# Estimates from a network trained on simulations for materials that may not exist

We ran ML-DFT (r2SCAN) on KSr3SiIrO8 (Cc) and found that its G is 42.1 GPa.

We ran ML-r2SCAN+rVV10 on Pm-3m CoGa(111) on Pm-3m ThRh3(111) (remark: this method failed a lab check) and found that its W_sep is 4.07 J m⁻².

We ran ML-DFT (r2SCAN) on Cs2In4O7 (P-31m) (temperature: 300) and found that its isotopically pure average lattice thermal conductivity at room temperature (r2SCAN, BTE) is 4.5 W/mK.

We ran ML-r2SCAN+rVV10 on RbMgAs (C2/m) and found that its electron band mass is 0.201 m_e.

When LiThNSe (R-3m) is calculated with ML-DFT (r2SCAN), the enthalpy of formation is -1.83 eV per atom.

When the crystalline NbZrN2/a-SiO2 interface is calculated with ML-DFT (r2SCAN) (remark: a learned potential made the glass; this method failed a lab check), the effective work function is 3.89 eV.

When a (101)-oriented Mo2Al3 surface (I4/mmm) is calculated with ML-DFT (r2SCAN), the E_vac − EF is 4.35 eV.

We ran ML-r2SCAN+rVV10 on the NbSi2 (0001)/Al (111) interface (remark: this method failed a lab check) and found that its W_sep is 3.01 J m⁻².

We ran ML-DFT (r2SCAN) on the (100) surface of La2Mo2O9 (P-1) and found that its VBM depth below vacuum is 7.13 eV.

We ran ML-hybrid DFT (HSE06) on La2Ti3V5Ga3Sn2N5 (P63mc) and found that its estimated E_gap is 0.00 eV.

When TlBiAu2Cl6 (R-3) is calculated with ML-hybrid DFT (HSE06), the estimated E_gap is 3.63 eV.

We ran ML-r2SCAN with hybrid band edges on the interface between a-Hf0.7La0.3O1.85 and 4H-SiC (remark: a learned potential made the glass; this method failed a lab check) and found that its CBO (Hf0.7La0.3O1.85 − 4H-SiC) is 0.68 eV.

When Pm-3m NdHg(110) on P-3m1 SrMg2Bi2(0001) is calculated with ML-r2SCAN+rVV10 with HSE06 band edges (remark: this method failed a lab check; 4f levels left out), the electron injection barrier is 0.41 eV.

When a-Hf0.73Zr0.2Lu0.07O0.786N0.786 is calculated with ML-r2SCAN with HSE06's shift (remark: a learned potential made the glass; this method failed a lab check), the estimated Tauc gap is 3.14 eV.

When the (010) surface of CaNiSi3 (Cmmm) is calculated with ML-RPBE, the CO adsorption energy using the revised PBE functional of Hammer, Hansen and Nørskov is -1.06 eV.

When the point defect N_Se in Cu2ZnGeSe2S2 (Pmn21) (in the growth that favours it most) is calculated with ML-r2SCAN with HSE06 band edges (remark: further charges may be stable), the defect formation energy E^f for a mid-gap Fermi level is 2.43 eV.

We ran ML-DFT (r2SCAN) on EuHfO3Cl (C2/m) and found that its enthalpy of formation is -3.33 eV per atom.

When ScV2Pt9 (P4/mmm) is calculated with ML-DFT (r2SCAN), the unscreened plasma frequency is 3.42 eV.

We ran ML-r2SCAN with HSE06 band edges on the point defect Ag_Zn in Zn2As2O7 (C2/c) (remark: further charges may be stable) and found that its acceptor ionization energy (0/-1) is 2.29 eV.

We ran ML-DFT (r2SCAN) on LaAg2InF8 (P2/m) and found that its electron band mass is 0.58 m_e.

We ran ML-DFT (r2SCAN) on Bi6N (C2/c) and found that its bulk modulus B is 24.8 GPa.

We ran ML-DFT (r2SCAN) on Mn7Pt (I4/mmm) and found that its unscreened plasma frequency is 3.59 eV.

We ran ML-r2SCAN+rVV10 on a (130)-oriented Rb8V3Se16S surface (Cmcm) and found that its VBM depth below vacuum is 4.13 eV.

When KV2O4(IO3)3 (Ima2) is calculated with ML-DFT (r2SCAN), the electron band mass is 4.1 m_e.